Within ML-r2SCAN+rVV10, Cs3ZnI5 (I4/mcm) is found to have a predicted slope of the minimum direct gap vs. ln(V/V0) of -0.4 eV.